The numbers that follow are not calculations or measurements: all are machine-learned estimates of what the specified method would give. Some random noise has been added.

In this work, the complex binding energy for neutral defects (positive = bound) for a pair made of hafnium in an interstitial position and hafnium in an interstitial position (Hf<sub>i</sub>–Hf<sub>i</sub>) in zinc-blende SiGe (alloy in an ordered configuration) at the surrogate HSE06 level is 1.6 eV.
Applied to a single tungsten interstitial attached to a vacancy with one Al on neighbouring lattice sites in diamond-cubic Ge (Fd-3m) (remark: all defects neutral), surrogate HSE06 gives the interstitial-to-cluster binding energy as about 2.7 eV.
Estimated pair binding energy (positive if bound) for neutral pair from neutral constituents for a complex of an interstitial chromium atom and an interstitial hydrogen atom in diamond-cubic germanium (surrogate HSE06): 1.9 eV.
For the complex formed by an interstitial Nb atom and substitutional P in diamond-cubic Ge, the surrogate HSE06 E_bind (energy cost of separating the pair) for neutral pair from neutral constituents is 1.1 eV.
We report the surrogate HSE06 association energy (neutral pair from neutral constituents, positive if bound) for a gold–zirconium defect pair (Au(Si)–Zr(i)) in diamond cubic Si (Fd-3m) as 2.10 eV.
Applied to an extra chlorine atom between lattice sites added to the vacancy-dopant cluster In3V in Si (remark: all defects neutral), surrogate HSE06 gives the interstitial trapping energy as 3.7 eV.
The surrogate HSE06 association energy for neutral pair from neutral constituents (isolated defects minus complex) for the Li–Sc complex (Li(Ge)–Sc(Ge)) in zinc-blende Si0.5Ge0.5 (compositionally ordered alloy) is about 3.1 eV.
